Machine-learning estimates, not calculations

4H-SiC in P63mc, B on Si's site next to interstitial N | surrogate DFT-HSE06 (remark: shallow levels aren't counted) | (1+/0) CTL below the CBM 2.29 eV
Si, complex formed by a substitutional Ag dopant and interstitial Mn | ML-predicted DFT-HSE06 (remark: shallow levels aren't counted) | (1+/0) CTL below the CBM 0.81 eV
bromellite (BeO), complex formed by Ag incorporated on the Be sublattice and F incorporated on the O sublattice | ML-predicted DFT-HSE06 (remark: shallow levels aren't counted) | (0/2−) CTL below the CBM 1.8 eV
HfZrO4 in Pc, B on Hf's site next to C on Hf's site, an ordered alloy | ML-estimated DFT-HSE06 (remark: shallow levels aren't counted) | (2+/1+) CTL below the CBM 4.7 eV
AlN, complex formed by Na incorporated on the Al sublattice and interstitial N | ML-DFT-HSE06 (remark: shallow levels aren't counted) | (2+/1+) CTL below the CBM 4.76 eV
monoclinic HfO2, complex formed by Be incorporated on the Hf sublattice and interstitial Mn | ML-predicted DFT-HSE06 (remark: shallow levels aren't counted) | (2+/1+) CTL below the CBM 3.64 eV
C in Fd-3m, #227, complex formed by a substitutional B dopant and a substitutional Pt dopant | surrogate DFT-HSE06 (remark: shallow levels aren't counted) | (2−/3−) CTL below the CBM 0.06 eV
alpha-Al2O3, complex formed by C incorporated on the O sublattice and interstitial Li | ML-DFT-HSE06 (remark: shallow levels aren't counted) | (4+/3+) CTL below the CBM 6.33 eV
α-quartz SiO2, complex formed by Be incorporated on the Si sublattice and N incorporated on the O sublattice | estimated DFT-HSE06 (remark: shallow levels aren't counted) | (1−/2−) CTL below the CBM 3.01 eV